BaSnO3/Ba0.5Pb0.5HfO3 on BaZrO3(001)
functional: an ML model of a dielectric-dependent hybrid + spin-orbit coupling
remark: this method failed a lab check
conduction band offset E_c(Ba0.5Pb0.5HfO3) − E_c(BaSnO3): 2.4 eV

β-Al1.5Ga0.5O3/β-Al0.5In0.5GaO3 on β-Ga2O3(−201)
functional: an ML model of a dielectric-dependent hybrid + spin-orbit coupling
remark: this method failed a lab check
conduction band offset E_c(β-Al0.5In0.5GaO3) − E_c(β-Al1.5Ga0.5O3): -1.1 eV

β-Ga2O3/β-(Al0.625Ga0.375)2O3 heterostructure (substrate: β-Ga2O3(001))
functional: an ML model of a dielectric-dependent hybrid + spin-orbit coupling
remark: this method failed a lab check
conduction band offset E_c(β-Al1.25Ga0.75O3) − E_c(β-Ga2O3): 1.1 eV

β-Al0.75In0.5Ga0.75O3/β-Al1.5In0.25Ga0.25O3 heterostructure (substrate: β-Al0.5Ga1.5O3(001))
functional: an ML model of a dielectric-dependent hybrid + spin-orbit coupling
remark: this method failed a lab check
conduction band offset E_c(β-Al1.5In0.25Ga0.25O3) − E_c(β-Al0.75In0.5Ga0.75O3): 0.9 eV

β-(Al0.625Ga0.375)2O3/β-Ga2O3 heterostructure (substrate: β-Al1.5In0.5O3(−201))
functional: an ML model of a dielectric-dependent hybrid + spin-orbit coupling
remark: this method failed a lab check
conduction band offset E_c(β-Ga2O3) − E_c(β-Al1.25Ga0.75O3): -1.0 eV

β-Al1.5In0.5O3/β-Al0.75In0.25GaO3 on β-AlGaO3(010)
functional: an ML model of a dielectric-dependent hybrid + spin-orbit coupling
remark: this method failed a lab check
conduction band offset E_c(β-Al0.75In0.25GaO3) − E_c(β-Al1.5In0.5O3): -0.3 eV

La0.5Y0.5Sc0.75Lu0.25O3/KTaO3 heterostructure (substrate: SrSnO3(001))
functional: an ML model of a dielectric-dependent hybrid + spin-orbit coupling
remark: this method failed a lab check
conduction band offset E_c(KTaO3) − E_c(La0.5Y0.5Sc0.75Lu0.25O3): -2.7 eV

CaZr0.75Sn0.25O3/SrZrO3 heterostructure (substrate: SrTiO3(001))
functional: an ML model of a dielectric-dependent hybrid + spin-orbit coupling
remark: this method failed a lab check
conduction band offset E_c(SrZrO3) − E_c(CaZr0.75Sn0.25O3): -0.6 eV

NaNbO3/SrHf0.25Ti0.75O3 heterostructure (substrate: PrScO3(001))
functional: an ML model of a dielectric-dependent hybrid + spin-orbit coupling
remark: this method failed a lab check
conduction band offset E_c(SrHf0.25Ti0.75O3) − E_c(NaNbO3): 0.5 eV

LaYO3/K0.5Ag0.5SbO3 heterostructure (substrate: LaInO3(001))
functional: an ML model of a dielectric-dependent hybrid + spin-orbit coupling
remark: this method failed a lab check
conduction band offset E_c(K0.5Ag0.5SbO3) − E_c(LaYO3): -4.0 eV

KNbO3/CaZrO3 heterostructure (substrate: KNb0.5Sb0.5O3(001))
functional: an ML model of a dielectric-dependent hybrid + spin-orbit coupling
remark: this method failed a lab check
conduction band offset E_c(CaZrO3) − E_c(KNbO3): 2.8 eV

β-In0.25Ga1.75O3/β-AlIn0.25Ga0.75O3 on β-Al0.5Ga1.5O3(001)
functional: an ML model of a dielectric-dependent hybrid + spin-orbit coupling
remark: this method failed a lab check
conduction band offset E_c(β-AlIn0.25Ga0.75O3) − E_c(β-In0.25Ga1.75O3): 0.7 eV

Ca0.5Pb0.5ZrO3/AgTaO3 on AgSbO3(001)
functional: an ML model of a dielectric-dependent hybrid + spin-orbit coupling
remark: this method failed a lab check
conduction band offset E_c(AgTaO3) − E_c(Ca0.5Pb0.5ZrO3): -1.6 eV

β-AlGaO3/β-Al0.5In0.5GaO3 heterostructure (substrate: β-Al0.5In0.5GaO3(010))
functional: an ML model of a dielectric-dependent hybrid + spin-orbit coupling
remark: this method failed a lab check
conduction band offset E_c(β-Al0.5In0.5GaO3) − E_c(β-AlGaO3): -1.0 eV

Sr0.5Pb0.5SnO3/CaSnO3 on KTaO3(001)
functional: an ML model of a dielectric-dependent hybrid + spin-orbit coupling
remark: this method failed a lab check
conduction band offset E_c(CaSnO3) − E_c(Sr0.5Pb0.5SnO3): 0.1 eV

NaTa0.25Sb0.75O3/PbHfO3 heterostructure (substrate: PbTiO3(001))
functional: an ML model of a dielectric-dependent hybrid + spin-orbit coupling
remark: this method failed a lab check
conduction band offset E_c(PbHfO3) − E_c(NaTa0.25Sb0.75O3): 0.6 eV

β-In0.25Ga1.75O3/β-Al0.75In0.5Ga0.75O3 on β-In0.5Ga1.5O3(001)
functional: an ML model of a dielectric-dependent hybrid + spin-orbit coupling
remark: this method failed a lab check
conduction band offset E_c(β-Al0.75In0.5Ga0.75O3) − E_c(β-In0.25Ga1.75O3): 0.3 eV

KTa0.25Sb0.75O3/LaGa0.5Y0.5O3 heterostructure (substrate: NdScO3(001))
functional: an ML model of a dielectric-dependent hybrid + spin-orbit coupling
remark: this method failed a lab check
conduction band offset E_c(LaGa0.5Y0.5O3) − E_c(KTa0.25Sb0.75O3): 3.9 eV

Sr0.5Pb0.5Sn0.75Ti0.25O3/SrHfO3 heterostructure (substrate: LaScO3(001))
functional: an ML model of a dielectric-dependent hybrid + spin-orbit coupling
remark: this method failed a lab check
conduction band offset E_c(SrHfO3) − E_c(Sr0.5Pb0.5Sn0.75Ti0.25O3): 1.4 eV

β-(Al0.375Ga0.625)2O3/β-Al0.5In0.25Ga1.25O3 heterostructure (substrate: β-Al0.75In0.25GaO3(010))
functional: an ML model of a dielectric-dependent hybrid + spin-orbit coupling
remark: this method failed a lab check
conduction band offset E_c(β-Al0.5In0.25Ga1.25O3) − E_c(β-Al0.75Ga1.25O3): -0.6 eV

NaSbO3/La0.5Y0.5Al0.25Sc0.75O3 heterostructure (substrate: CaTiO3(001))
functional: an ML model of a dielectric-dependent hybrid + spin-orbit coupling
remark: this method failed a lab check
conduction band offset E_c(La0.5Y0.5Al0.25Sc0.75O3) − E_c(NaSbO3): 3.5 eV

β-(Al0.375Ga0.625)2O3/β-AlGaO3 heterostructure (substrate: β-Al1.25Ga0.75O3(−201))
functional: an ML model of a dielectric-dependent hybrid + spin-orbit coupling
remark: this method failed a lab check
conduction band offset E_c(β-AlGaO3) − E_c(β-Al0.75Ga1.25O3): 0.3 eV

β-Al0.25In0.25Ga1.5O3/β-AlIn0.25Ga0.75O3 heterostructure (substrate: β-Al0.25Ga1.75O3(001))
functional: an ML model of a dielectric-dependent hybrid + spin-orbit coupling
remark: this method failed a lab check
conduction band offset E_c(β-AlIn0.25Ga0.75O3) − E_c(β-Al0.25In0.25Ga1.5O3): 0.5 eV

β-Al0.25In0.25Ga1.5O3/β-AlGaO3 on β-Al1.5In0.5O3(001)
functional: an ML model of a dielectric-dependent hybrid + spin-orbit coupling
remark: this method failed a lab check
conduction band offset E_c(β-AlGaO3) − E_c(β-Al0.25In0.25Ga1.5O3): 0.9 eV

Ba0.5Sr0.5ZrO3/YScO3 heterostructure (substrate: KTaO3(001))
functional: an ML model of a dielectric-dependent hybrid + spin-orbit coupling
remark: this method failed a lab check
conduction band offset E_c(YScO3) − E_c(Ba0.5Sr0.5ZrO3): 1.6 eV

LaAl0.5Sc0.5O3/AgNbO3 heterostructure (substrate: NdGaO3(001))
functional: an ML model of a dielectric-dependent hybrid + spin-orbit coupling
remark: this method failed a lab check
conduction band offset E_c(AgNbO3) − E_c(LaAl0.5Sc0.5O3): -3.3 eV

LaAl0.75Ga0.25O3/LaScO3 heterostructure (substrate: Ba0.5Pb0.5TiO3(001))
functional: an ML model of a dielectric-dependent hybrid + spin-orbit coupling
remark: this method failed a lab check
conduction band offset E_c(LaScO3) − E_c(LaAl0.75Ga0.25O3): 0.5 eV

SrSn0.25Ti0.75O3/Ca0.5Pb0.5Sn0.25Ti0.75O3 heterostructure (substrate: LaScO3(001))
functional: an ML model of a dielectric-dependent hybrid + spin-orbit coupling
remark: this method failed a lab check
conduction band offset E_c(Ca0.5Pb0.5Sn0.25Ti0.75O3) − E_c(SrSn0.25Ti0.75O3): -0.1 eV

β-Al0.25In0.25Ga1.5O3/β-Al1.5In0.25Ga0.25O3 on β-Al0.5In0.25Ga1.25O3(010)
functional: an ML model of a dielectric-dependent hybrid + spin-orbit coupling
remark: this method failed a lab check
conduction band offset E_c(β-Al1.5In0.25Ga0.25O3) − E_c(β-Al0.25In0.25Ga1.5O3): 1.0 eV

BaZr0.5Ti0.5O3/NaSbO3 heterostructure (substrate: PbSnO3(001))
functional: an ML model of a dielectric-dependent hybrid + spin-orbit coupling
remark: this method failed a lab check
conduction band offset E_c(NaSbO3) − E_c(BaZr0.5Ti0.5O3): -2.0 eV

β-Al1.5In0.25Ga0.25O3/β-AlIn0.5Ga0.5O3 on β-Al0.5In0.25Ga1.25O3(010)
functional: an ML model of a dielectric-dependent hybrid + spin-orbit coupling
remark: this method failed a lab check
conduction band offset E_c(β-AlIn0.5Ga0.5O3) − E_c(β-Al1.5In0.25Ga0.25O3): -0.9 eV

SrTiO3/Sr0.5Pb0.5HfO3 on La0.5Bi0.5Al0.5Sc0.5O3(001)
functional: an ML model of a dielectric-dependent hybrid + spin-orbit coupling
remark: this method failed a lab check
conduction band offset E_c(Sr0.5Pb0.5HfO3) − E_c(SrTiO3): 1.1 eV